The numbers that follow are not calculations or measurements: all are machine-learned estimates of what the specified method would give. Some random noise has been added.

For X1 oxyorthosilicate-structured La2SiO5(-101) coated with Mo(110), with B at an areal density of 6.2 nm^-2 at the boundary (remark: not checked against measurements), we find the ML-predicted r²SCAN relaxed separation energy per unit area to be 0.7 J/m².
The ML-predicted r²SCAN data give the best-site segregation energy (interface minus semiconductor interior) for the C_Si substitutional defect at the interface that Si(110) forms with Zr3Cu4Si2 (remark: an idealized interface) as -1.4 eV.
The predicted overall binding energy for a cluster of two Ga and one Zn substituted next to a vacancy in Si (remark: all defects neutral), using ML-predicted HSE06, is about 4.7 eV.
For reference, the ML-predicted r²SCAN+rVV10 relaxed separation work (lower of the values for leaving the impurity on the film or on the substrate) for Ni(111) bonded to TaN(001) (rock salt type) with 9.4 O atoms per square nanometre in between (remark: this method has passed no lab check, and failed one on pairs that react) is about 1.5 J/m².
ML-predicted r²SCAN puts the interfacial segregation energy (energy at the preferred interface site, taking the semiconductor interior as zero) for N occupying one Ge site placed at the Ir2Si-on-Ge(111) interface (remark: an idealized interface) at -1.5 eV.
The table lists the ML-predicted r²SCAN+rVV10 work of adhesion (energy per area to part the interface into relaxed surfaces, leaving the impurity where the energy is lower) for Au(111) deposited over Cr at a coverage of 0.33 ML on rock salt-structured VC(001) (remark: this method has passed no lab check, and failed one on pairs that react) as 2.6 J/m².
ML-predicted HSE06 binding energy (positive if they attract) (between neutral defects) for the Ta(i)–Y(Ge) pair in zinc-blende Si0.5Ge0.5 (ordered alloy): 2.0 eV.
The ML-predicted HSE06 result for the total binding energy (neutral cluster relative to all its separate neutral parts, positive if bound) of the vacancy-centred TeIn2V cluster in diamond-cubic germanium (Fd-3m, cubic) is 4.29 eV.
Within the ML-predicted r²SCAN+rVV10 approximation, the relaxed work of separation for the Pd(111)-on-olivine-structured BeAl2O4(100) interface carrying an amount of Cl equivalent to 2/3 ML (remark: this method failed a lab check: a work of adhesion's change between two substrates) takes the value 0.93 J/m².
With the ML-predicted HSE06 functional, the E_bind for neutral pair from neutral constituents (positive if bound) for interstitial Fe next to interstitial Ni in diamond cubic Si (Fd-3m) works out to 1.3 eV.
This section concerns Er3Si5 on Ge(100) with substitutional B on the Ge site at the interface (remark: an idealized interface), whose segregation energy (negative when the best interface site is more stable than a site inside the semiconductor) in ML-predicted r²SCAN is about -0.84 eV.
For a cluster of two Bi and two S substituted next to a vacancy in diamond-cubic Ge (Fd-3m), the ML-predicted HSE06 total binding energy (fully separated minus clustered, neutral charge states throughout) is 7.70 eV.
The short answer is that the ML-predicted HSE06 binding energy E_b (positive = bound) for neutral defects for the phosphorus-silver pair (P_Sn–Agᵢ) in cassiterite (stannic oxide) is 1.89 eV.
